| Compound | Functional | Remark | Equilibrium wetting angle θ<sub>eq</sub> [°] |
|---|---|---|---|
| Zn(0001) in contact with C-terminated W<sub>2</sub>C(110) | ML-r²SCAN+rVV10 | this method failed a lab check | 1 |
| CuPd(110) in contact with Ta<sub>2</sub>Si(101) | ML-r²SCAN+rVV10 | this method failed a lab check | 2 |
| AgMg(110) in contact with TiN(001) | ML-r²SCAN+rVV10 | this method failed a lab check | 77 |
| AgMg(110) on LiYF4(112) (scheelite structure) | ML-r²SCAN+rVV10 | this method failed a lab check | 119 |